Surrogate-model predictions

Pt3Sn(111) on WO2(100) (tugarinovite structure) / ML-r2SCAN+rVV10 (remark: this method has passed no lab check, and failed one on pairs that react) / interface separation energy: 1.9 J/m²
cubic HfRu(110)/tetragonal TmOI(001) interface / ML-r2SCAN+rVV10 (remark: this method failed a lab check: work of separation) / work of separation per unit area: 0.8 J/m²
Im-3m V(110) on Im-3m Fe(111) / ML-r2SCAN+rVV10 / work of separation per unit area: 5.4 J/m²
P63/mmc CuScO2(11-20) on Fm-3m LiF(100) / ML-r2SCAN+rVV10 / work of separation per unit area: 0.8 J/m²
Pm-3m FeCo(110) on R-3c Ni3C(01-12) / ML-r2SCAN+rVV10 / work of separation per unit area: 4.1 J/m²
Pm-3n V3Si(100) on P21/c MoO2(010) / ML-r2SCAN+rVV10 / work of separation per unit area: 2.9 J/m²
rhombohedral Bi(01-12)/rhombohedral B<sub>6</sub>As(10-11) interface / ML-r2SCAN+rVV10 (remark: this method failed a lab check: work of separation) / work of separation per unit area: 1.8 J/m²
NiAl(110)–SrMoO<sub>3</sub>(110) interface / ML-r2SCAN+rVV10 (remark: this method has passed no lab check, and failed one on pairs that react) / interface separation energy: 1.5 J/m²
hexagonal TaS<sub>2</sub>(0001)/orthorhombic Hf<sub>3</sub>AlN(010) interface / ML-r2SCAN+rVV10 / work of separation per unit area: 3.2 J/m²
trigonal Ag<sub>2</sub>F(10-10)/β-Mo<sub>2</sub>N(101) interface / ML-r2SCAN+rVV10 / work of separation per unit area: 2.9 J/m²
P63/mmc WB2(0001) on R-3m CuInO2(01-12) / ML-r2SCAN+rVV10 (remark: this method failed a lab check: work of separation) / work of separation per unit area: 2.7 J/m²
orthorhombic Sr<sub>3</sub>P<sub>4</sub>(110)/orthorhombic SrHfO<sub>3</sub>(010) interface / ML-r2SCAN+rVV10 / work of separation per unit area: 1.2 J/m²
orthorhombic IrSi(011)/cubic LiBr(100) interface / ML-r2SCAN+rVV10 (remark: this method failed a lab check: work of separation) / work of separation per unit area: 0.4 J/m²
hexagonal PtSb(10-11)/β′-TaRu(101) interface / ML-r2SCAN+rVV10 / work of separation per unit area: 3.1 J/m²
P63/mmc Ti2AlN(10-10) on Im-3m V(110) / ML-r2SCAN+rVV10 / work of separation per unit area: 2.7 J/m²
orthorhombic BiF<sub>3</sub>(101)/trigonal SrMg<sub>2</sub>Sb<sub>2</sub>(0001) interface / ML-r2SCAN+rVV10 / work of separation per unit area: 0.9 J/m²